Calculated results with some random noise added

At the approximate HSE06 level, Ga vacancy in zinc-blende GaP (remark: v_Ga can rearrange into a lower defect) shows an energy of the -2/-3 transition above the valence band top of 1.08 eV.
According to approximate HSE06, F(O) diffusing via V(O) in charge state +3 in TiO2 (rutile) (remark: The guest and the vacancy have formal charges of one sign, so they may repel, and be kept together only by the definition) has an activation energy for migration (in all three dimensions) of 0.91 eV.
According to approximate HSE06, the C interstitial and interstitial O on neighbouring sites in silicon has a charge transition level (+1/0) below the conduction band minimum of 1.4 eV.
According to approximate HSE06, the -1 state of interstitial F in SiC (space group P63mc) (4H) has a long-range migration barrier (within the (0 0 1) plane) of 2.87 eV.
According to approximate HSE06, one Ga atom in place of a host Mg atom as a nearest neighbour of one Al atom in place of a host Mg atom in MgO (space group Fm-3m) has a +2/0 charge-state transition energy above the VBM of 5.29 eV.
At the approximate HSE06 level, Cu at a site normally held by Zn directly beside Al occupying one Zn site in wurtzite ZnO (space group P63mc) shows a binding energy (positive if they attract) (between neutral defects) of 0.71 eV.
At the approximate HSE06 level, the Ti_Hf-V_Si pair in HfSiO4 (space group I41/amd) (remark: Ti_Hf–v_Si can rearrange into a lower defect; v_Si can rearrange into a lower defect) shows a binding energy (positive if they attract) (Ti_Hf(0) + v_Si(-3) → Ti_Hf–v_Si(-3)) of 0.98 eV.
At the approximate r2SCAN level, the +2 state of Mo on interstitial sites in HfO2 (polar orthorhombic) (remark: If the spin changes on the way, to 2 unpaired electrons, the barrier in r2SCAN could be as low as 2.79 eV; If the spin changes on the way, to 2 unpaired electrons, the barrier in HSE06 could be as low as 2.98 eV) shows a diffusion barrier (along [1 0 0]) of 3.1 eV.
According to approximate HSE06, the C_Si-P_Si complex in alpha-quartz SiO2 (space group P3221) has a pair binding energy for a Fermi level at mid-gap of 0.43 eV.
At the approximate HSE06 level, the Sn_C-C_i complex in diamond (remark: Sn_C–C_i(+1) may not be converged; Sn_C–C_i(0) may not be converged) shows a transition level above valence band (+1/0) of 1.36 eV.
According to approximate HSE06, Ta replacing a Hf atom beside a Sr atom occupying a Hf site in HfZrO4 (space group Pc) (an ordered alloy) (remark: the host may rearrange around Sr_Hf–Ta_Hf(+2); the host may rearrange around Sr_Hf(+1)) has a stabilization energy of the pair in Sr_Hf(+1) + Ta_Hf(+1) → Sr_Hf–Ta_Hf(+2) of 0.23 eV.
According to approximate HSE06, substitutional Be on the In site immediately neighbouring a single Be atom replacing In in zinc-blende InP (remark: the host may rearrange around Be_In–Be_In(0)) has a binding energy (positive if they attract) (between neutral defects) of 0.09 eV.
According to approximate HSE06, Cl replacing a S atom paired with Se at a S site in 2H-MoS2 (space group P63/mmc) (remark: Cl_S–Se_S(0) has its parts in two layers) has a CBM-referenced depth of ε(+1/0) of 0.67 eV.
At the approximate HSE06 level, Hf in place of one Y atom in cubic Y2O3 (space group Ia-3) shows a thermodynamic charge transition level (+1/0) from the valence band of 4.97 eV.
According to approximate HSE06, Hf substituting for Zr paired with a single O vacancy at nearest-neighbour distance in monoclinic ZrO2 has a ε(+2/+1) − E_V of 3.9 eV.
At the approximate HSE06 level, Au atom at an interstitial site in charge state +1 in BN (space group P63/mmc) (hexagonal) shows a migration barrier (within the (0 0 1) plane) of 0.16 eV.
At the approximate HSE06 level, a complex of beryllium substituting for gallium and a Fe_Ga substitution in beta-Ga2O3 (space group C2/m) shows a 0/-1 level relative to the VBM of 1.82 eV.
According to approximate HSE06, Te on As's site next to Te on As's site in In0.5Ga0.5As, with In and Ga in alternate (001) planes (the real alloy is mostly random) has a binding energy, neutral complex from neutral partners of -0.42 eV.
According to approximate HSE06, the B_Al-V_Al pair in wurtzite AlN (remark: B_Al–v_Al(+3) can rearrange into a lower defect; the host may rearrange around B_Al–v_Al(+3); B_Al–v_Al can rearrange into a lower defect; v_Al can rearrange into a lower defect) has an equilibrium binding energy at the valence band's top of 0.42 eV.
At the approximate r2SCAN level, interstitially diffusing Zn in charge state +2 in α-Al2O3 shows a hopping barrier for long-range diffusion (in all three dimensions) of 2.21 eV.
According to approximate HSE06, the H interstitial next to one Na atom in place of a host Cd atom in zinc-blende CdTe (space group F-43m) has a binding energy, neutral complex from neutral partners of 2.04 eV.
At the approximate HSE06 level, B on the Si site in β-Si3N4 shows a transition level for 0/-1 relative to the VBM of 0.9 eV.
According to approximate r2SCAN, interstitial Hf atoms with charge 0 in SiGe (space group F-43m) (ordered zinc-blende, unpaired electrons: 2) (remark: If the spin changes on the way, to 0 unpaired electrons, the barrier in HSE06 could be as low as 1.75 eV) has a migration barrier (in all three dimensions) of 2.11 eV.
At the approximate HSE06 level, one N atom in place of a host Te atom immediately neighbouring one P atom in place of a host Te atom in zinc-blende ZnTe shows a binding energy when E_F lies at mid-gap of -0.5 eV.
At the approximate r2SCAN level, interstitial Co diffusion in GaN (space group P63mc) (wurtzite, charge +2, unpaired electrons: 3) shows a hopping barrier for long-range diffusion (within the (0 0 1) plane) of 1.05 eV.
According to approximate r2SCAN, interstitial N diffusion in ZnS (space group F-43m) (zinc-blende, charge +1, unpaired electrons: 2) (remark: If the spin changes on the way, to 0 unpaired electrons, the barrier in r2SCAN could be as low as 1.32 eV; If the spin changes on the way, to 0 unpaired electrons, the barrier in HSE06 could be as low as 1.35 eV; In r2SCAN, in the smaller cell, this record's own spin lies at only 1.59 eV at the highest saddle of the path with 0 unpaired electrons) has a migration enthalpy (in all three dimensions) of 1.65 eV.
At the approximate HSE06 level, a V_Sn vacancy paired with a vacant Sn site in α-SnO (remark: v_Sn–v_Sn(-4) may not be converged) shows a binding energy (positive if they attract) (Fermi level at the conduction band's bottom) of -0.32 eV.
At the approximate r2SCAN level, Ta migration by the vacancy mechanism in Ag (space group Fm-3m) (fcc, on Ag's site, paired with a vacancy of Ag) (remark: The lowest form has the vacancy as far from the guest as the definition allows, so they may repel, and be kept together only by the definition) shows a long-range migration barrier (in all three dimensions) of 1.35 eV.
At the approximate HSE06 level, the Hf_In-Zn_In pair in bixbyite In2O3 (space group Ia-3) shows a transition level for +1/0 relative to the VBM of 0.06 eV.